# Properties predicted by machine learning for real and hypothetical materials

Calculations on Mg₈Hg₈Cd₁₆O₃₁S (Cm) with ML-HSEsol yield a predicted E_gap of 1.41 eV. Calculations on KBaPrTeS₂ (Cmcm) with ML-HSE06 (remark: 4f levels left out) yield a predicted E_gap of 2.02 eV. Calculations on LiMo2O5(AsO4) (Pmmn) with ML-HSE06 yield a predicted E_gap of 3.92 eV. With ML-HSE06, we obtain for C₂₀H₂₈CoNa₂O₂₆ (P-1) a predicted E_gap of 3.33 eV.